Estimates, from a fitted model

Columns: ML-estimated thermal conductivity λ [W/(m K)]; ML-estimated volume per atom [Å³]; ML-estimated formation enthalpy [eV/atom]; ML-estimated Youngs modulus [GPa]
I3 Li1 Tl2: 0.28 35.8 -0.9 18.6
Au3 S4 Sb1: 1.1 22.6 -0.06 30.9
Cd1 Ce2 Rb6 Te7: 0.57 41.7 -1.4 23.1
LuNaF4: 4.0 12.54 -4.0 86
Al1 Na4 O6 Sb1: 2.8 11.25 -2.3 134
Al4 O10 Tc1 Zn2: 4.1 10.02 -2.8 236
Ce$_{0.9}$Nd$_{0.1}$P: 2.1 25.6 -1.7 111
Y4Ge3O12 (I-43d): 5.0 13.55 -3.1 155